YNiGe [P21/c] / ML-DFT (r2SCAN) / formation energy: -0.80 eV/atom
Bi3AlO6 [Ia-3], point defect Pb_Bi / an ML model of the study of a defect (r2SCAN, against HSE06's band edges) (remark: further charges may be stable) / defect formation energy at mid-gap under the most favorable growth conditions: 0.01 eV
Ba4PtSe3(110) surface [I4/mmm] / an ML model of the study of adsorption in HSE06 (starting from r2SCAN's structures) / HSE06 adsorption energy of S: -0.59 eV
glassy 78.8SnO2-17.6Al2O3-3.5WO3 (mol%) / ML-r2SCAN with HSE06's shift (remark: a learned potential made the glass; this method failed a lab check) / estimated Tauc-plot optical bandgap: 2.91 eV
In6Ge7(10-11) surface [R-3m] / ML-RPBE / surface energy: 0.31 J/m^2
BaSrLa2Ti2Al2O12 [F-43m] / ML-DFT (r2SCAN) / B_0: 194 GPa
C8H6CdClN3O3S [P21] / ML-DFT (r2SCAN) / formation energy: -0.31 eV/atom
Ti2Bi2N(0001) surface [P-3m1] / ML-DFT (r2SCAN) / surface energy: 0.08 J/m^2
NiGe [P6/mmm], neutral point defect V_Ni, in the nickel-rich limit / ML-DFT (r2SCAN) / defect formation energy: 1.19 eV
Ru(0001)/ML GaS / ML-r2SCAN+rVV10 / rigid work of separation: 1.23 J/m^2
Tl4Cu6O5 [P31c] / ML-r2SCAN+U (remark: without LO-TO splitting) / highest phonon wavenumber at q = 0 (without LO–TO splitting): 651 cm-1
Mg2Si2As3P [C2] / ML-DFT (r2SCAN) / ε_s: 10.7
Ac9Np2Tl9SnS24 [R-3m] / ML-hybrid DFT (HSE06) / estimated E_gap: 1.63 eV
LuSi on H-terminated diamond(001) / ML-r2SCAN with HSE06 band edges (remark: this method failed a lab check) / n-type Schottky barrier: 4.20 eV
ZrSiS/ML Bi2Te3 / ML-r2SCAN+rVV10 / rigid work of separation: 0.31 J/m^2
Mn [P4132], dilute Ga solute / ML-DFT (r2SCAN) / solution energy referenced to the solute's elemental chemical potential: -0.62 eV